Learned estimates of DFT results for possibly hypothetical materials:

C9Li21O4S in P63 | ML-r2SCAN+rVV10 shifted to the HSE06 gap | ideal solar cell efficiency for a 0.5 μm thick absorber with direct absorption only: 14.3 %
PbN2Cl2 in C2/m | ML-r2SCAN+rVV10 shifted to the HSE06 gap | ideal solar cell efficiency for a 0.5 μm thick absorber with direct absorption only: 0.0 %
CeNa2Rb2Se4 in C2/m | ML-r2SCAN+rVV10 shifted to the HSE06 gap | ideal solar cell efficiency for a 0.5 μm thick absorber with direct absorption only: 17.0 %
Ge32H34P4O10 in P-1 | ML-r2SCAN+rVV10 shifted to the HSE06 gap | ideal solar cell efficiency for a 0.5 μm thick absorber with direct absorption only: 11.5 %
ScAl2CeO6 in Fdd2 | ML-r2SCAN+U shifted to the HSE06 gap | ideal solar cell efficiency for a 0.5 μm thick absorber with direct absorption only: 0.5 %
W2MoSe6 in P63/mcm | ML-r2SCAN+rVV10 shifted to the HSE06 gap | ideal solar cell efficiency for a 0.5 μm thick absorber with direct absorption only: 23.0 %
Sr8N5Br in I-4 | ML-r2SCAN+rVV10 shifted to the HSE06 gap | ideal solar cell efficiency for a 0.5 μm thick absorber with direct absorption only: 15.6 %
LaBSe3 in P21/c | ML-r2SCAN shifted to the HSE06 gap | ideal solar cell efficiency for a 0.5 μm thick absorber with direct absorption only: 10.1 %
C4H6N2S2 in P-1 | ML-r2SCAN+rVV10 shifted to the HSE06 gap | ideal solar cell efficiency for a 0.5 μm thick absorber with direct absorption only: 0.3 %
C16F13Cl2P in P-1 | ML-r2SCAN+rVV10 shifted to the HSE06 gap | ideal solar cell efficiency for a 0.5 μm thick absorber with direct absorption only: 0.4 %
NiCr4Sc4Mg2CaO16 in Pmma | ML-r2SCAN+U shifted to the HSE06 gap | ideal solar cell efficiency for a 0.5 μm thick absorber with direct absorption only: 0.0 %
In2Ag2SiSe6 in Cc | ML-r2SCAN shifted to the HSE06 gap | ideal solar cell efficiency for a 0.5 μm thick absorber with direct absorption only: 23.8 %
NaUO6P in P-1 | ML-r2SCAN shifted to the HSE06 gap | ideal solar cell efficiency for a 0.5 μm thick absorber with direct absorption only: 0.0 %
Ba9InSn2Bi3P6 in F-43m | ML-r2SCAN+rVV10 shifted to the HSE06 gap | ideal solar cell efficiency for a 0.5 μm thick absorber with direct absorption only: 25.8 %
TlK3F4 in Amm2 | ML-r2SCAN shifted to the HSE06 gap | ideal solar cell efficiency for a 0.5 μm thick absorber with direct absorption only: 0.0 %
CoBr2F in Immm | ML-r2SCAN+U+rVV10 shifted to the HSE06 gap | ideal solar cell efficiency for a 0.5 μm thick absorber with direct absorption only: 18.8 %
SnPt3Tl2Se6 in P-3m1 | ML-r2SCAN shifted to the HSE06 gap | ideal solar cell efficiency for a 0.5 μm thick absorber with direct absorption only: 24.0 %
PaK2Se3 in P-1 | ML-r2SCAN+rVV10 shifted to the HSE06 gap | ideal solar cell efficiency for a 0.5 μm thick absorber with direct absorption only: 7.5 %
Cs2Ca2VCu2O11 in Pnma | ML-r2SCAN+U shifted to the HSE06 gap | ideal solar cell efficiency for a 0.5 μm thick absorber with direct absorption only: 19.9 %
K2TlFe3AgCl14 in P21/c | ML-r2SCAN+U+rVV10 shifted to the HSE06 gap | ideal solar cell efficiency for a 0.5 μm thick absorber with direct absorption only: 20.2 %
Se15H17ClN2O in P-1 | ML-r2SCAN+rVV10 shifted to the HSE06 gap | ideal solar cell efficiency for a 0.5 μm thick absorber with direct absorption only: 10.9 %
IrTlCs2Cl6 in Fm-3m | ML-r2SCAN+rVV10 shifted to the HSE06 gap | ideal solar cell efficiency for a 0.5 μm thick absorber with direct absorption only: 1.3 %
LiCaCoF6 in C2/c | ML-r2SCAN+U shifted to the HSE06 gap | ideal solar cell efficiency for a 0.5 μm thick absorber with direct absorption only: 0.1 %
HfBiSrKO6 in F-43m | ML-r2SCAN shifted to the HSE06 gap | ideal solar cell efficiency for a 0.5 μm thick absorber with direct absorption only: 0.6 %
FeIn2CsI6 in Pm | ML-r2SCAN+U+rVV10 shifted to the HSE06 gap | ideal solar cell efficiency for a 0.5 μm thick absorber with direct absorption only: 26.6 %
Ca3Au2F12 in P21/c | ML-r2SCAN shifted to the HSE06 gap | ideal solar cell efficiency for a 0.5 μm thick absorber with direct absorption only: 0.0 %
AgH2Se2O6 in P21/c | ML-r2SCAN shifted to the HSE06 gap | ideal solar cell efficiency for a 0.5 μm thick absorber with direct absorption only: 12.4 %
YAgCs2Br6 in Fm-3m | ML-r2SCAN+rVV10 shifted to the HSE06 gap | ideal solar cell efficiency for a 0.5 μm thick absorber with direct absorption only: 0.0 %
Pr3NS3 in Pnma | ML-r2SCAN shifted to the HSE06 gap | ideal solar cell efficiency for a 0.5 μm thick absorber with direct absorption only: 10.1 %
Ag2TaPaO6 in P1 | ML-r2SCAN shifted to the HSE06 gap | ideal solar cell efficiency for a 0.5 μm thick absorber with direct absorption only: 0.4 %
Ba2TlCs2F7 in I4/mmm | ML-r2SCAN+rVV10 shifted to the HSE06 gap | ideal solar cell efficiency for a 0.5 μm thick absorber with direct absorption only: 0.0 %
Pb6MoO6(GaO3)2 in C2/c | ML-r2SCAN+rVV10 shifted to the HSE06 gap | ideal solar cell efficiency for a 0.5 μm thick absorber with direct absorption only: 2.0 %